A fitted model's guesses for known or invented materials (not first-principles results)

We ran an ML model of a dielectric-dependent hybrid with spin–orbit coupling on the lead zirconate/Ba<sub>0.5</sub>Sr<sub>0.5</sub>ZrO<sub>3</sub> heterojunction, (001) orientation, at the in-plane lattice constant of BiIn<sub>0.75</sub>Lu<sub>0.25</sub>O<sub>3</sub> (remark: this method failed a lab check) and found that its VBO (PbZrO<sub>3</sub> − Ba<sub>0.5</sub>Sr<sub>0.5</sub>ZrO<sub>3</sub>) is 1.17 eV.
When the vanadium carbide (110)/titanium aluminide (101) interface is calculated with ML-r2SCAN+rVV10 (remark: this method failed a lab check), the interfacial work of separation is 4.91 J/m^2.
We ran ML-r2SCAN+rVV10 with HSE06 band edges on R-3m HgIn(11-20) on C2/m Lu2Si2O7(010) (remark: this method failed a lab check) and found that its n-type barrier height is 2.80 eV.
When CsNaLiAlO3 [Ama2] is calculated with ML-r2SCAN meta-GGA, the electronic dielectric permittivity ε<sub>el</sub> (r2SCAN meta-GGA) is 2.87.
When tetragonal Ti<sub>3</sub>Mn<sub>2</sub>Pd [P4/mmm] is calculated with ML-r2SCAN meta-GGA, the estimated band gap E<sub>g</sub> is 0.00 eV.
We ran ML-r2SCAN meta-GGA on a hexagonal Sc<sub>10</sub>Fe<sub>9</sub>SiSn<sub>6</sub>C<sub>2</sub>(10-12) slab [P6<sub>3</sub>/mcm] and found that its E<sub>surf</sub> is 1.56 J/m^2.
We ran ML-r2SCAN with HSE06's shift on amorphous B87Sn13 oxide (remark: a learned potential made the glass; this method failed a lab check) and found that its estimated Tauc band gap is 5.42 eV.
When orthorhombic In<sub>2</sub>MoO<sub>6</sub> [Aea2] is calculated with ML-HSE06 hybrid DFT (remark: without LO-TO splitting), the highest Γ-point phonon frequency is 888 cm^-1.
When Ga<sub>0.66</sub>K<sub>0.24</sub>Ge<sub>0.1</sub>O<sub>1.31</sub> glass is calculated with ML-r2SCAN+rVV10 (remark: a learned potential made the glass), the mass density (ρ) is 4.25 g/cm^3.
We ran ML-r2SCAN+rVV10 on amorphous C51Sc41N8 at 2.691 g/cm³ (remark: a learned potential made the glass) and found that its Young's modulus is 215 GPa.
We ran ML-r2SCAN meta-GGA on monoclinic HfSi<sub>2</sub>O<sub>6</sub> [C2] and found that its electronic dielectric constant is 2.53.
We ran ML-HSE06 hybrid DFT on triclinic C<sub>8</sub>H<sub>10</sub>CoBr<sub>4</sub>O<sub>6</sub>S<sub>2</sub> [P-1] and found that its electronic dielectric constant is 2.95.
We ran ML-r2SCAN meta-GGA on the point defect V<sub>O</sub> (q = 0) in orthorhombic AgMgAuHfO<sub>4</sub> [Pmma] (O-rich) and found that its energy of formation is 3.98 eV.
We ran ML-r2SCAN+rVV10 on a monoclinic Al<sub>3</sub>AsSe<sub>3</sub>(31-2) slab [Cm] and found that its E<sub>surf</sub> is 0.67 J/m^2.
We ran ML-r2SCAN+rVV10 on monoclinic La<sub>4</sub>RuSeO<sub>2</sub> [P2/m] and found that its bare plasma frequency ω<sub>pl</sub> is 2.47 eV.
We ran ML-r2SCAN meta-GGA on monoclinic CdSc<sub>6</sub>S<sub>4</sub> [P2/m] and found that its bulk modulus is 83 GPa.